Task: estimate the ML-r²SCAN result for dinickel germanide in Pmmn.
Answer: interband ε2 (0.5 eV) 46

Task: estimate the ML-r²SCAN result for Zn$_{4}$RhIn$_{12}$ in Im$\bar{3}$m.
Answer: interband ε2 (0.5 eV) 169

Task: estimate the ML-r²SCAN result for Zr$_{3}$Co$_{2}$Dy in Pmmm.
Answer: interband ε2 (0.5 eV) 65

Q: What does ML-r²SCAN give for YAl$_{6}$Ag$_{4}$Au$_{8}$ in I4/mmm?
A: The interband ε2 (0.5 eV) is 110.